compound & symmetry & case & method & remark & result \\
\hline
Ba2VN3 & C2/c & Ru on Ba's site, in the growth that favours it most & ML-r²SCAN with HSE06 band edges & further charges may be stable & defect formation energy E^f for a mid-gap Fermi level 2.88 eV \\
Cu2ZrO4 & R-3m & Rh on Zr's site & an ML model of the study of a defect (r²SCAN, against HSE06's band edges) & further charges may be stable & E$_{f}$(defect) at E$_{F}$ = (E$_{V}$ + E$_{C}$)/2 for the most favorable chemical potentials 0.78 eV \\
Li2Ca2Sn2Te5 & P-3m1 & interstitial H & an ML model of the study of a defect (r²SCAN, against HSE06's band edges) & further charges may be stable & E$_{f}$(defect) at E$_{F}$ = (E$_{V}$ + E$_{C}$)/2 for the most favorable chemical potentials 1.55 eV \\
GeO & #29 & $\mathrm{H_{O}}$ center, under the most favorable growth conditions for the defect & ML-r²SCAN+rVV10 with HSE06 band edges & further charges may be stable & defect formation energy E^f for a mid-gap Fermi level 1.23 eV \\
AgAlMn$_{2}$Te$_{4}$ & #121 & $\mathrm{V_{Ag}}$ center, under the most favorable growth conditions for the defect & ML-r²SCAN+rVV10 with HSE06 band edges & further charges may be stable & defect formation energy E^f for a mid-gap Fermi level -0.05 eV \\
Y2O2(SO4) & C2/c & C on O's site, in the growth that favours it most & ML-r²SCAN with HSE06 band edges & further charges may be stable & defect formation energy E^f for a mid-gap Fermi level 5.35 eV \\
ordered Mg$_{0.25}$Cd$_{0.5}$Zn$_{0.25}$Te & #82 & $\mathrm{H_{i}}$ center, under the most favorable growth conditions for the defect & ML-r²SCAN+rVV10 with HSE06 band edges & further charges may be stable & defect formation energy E^f for a mid-gap Fermi level 2.04 eV \\
Mg$_{3}$Se$_{2}$Te & #9 & $\mathrm{H_{i}}$ center, under the most favorable growth conditions for the defect & ML-r²SCAN+rVV10 with HSE06 band edges & further charges may be stable & defect formation energy E^f for a mid-gap Fermi level 1.92 eV \\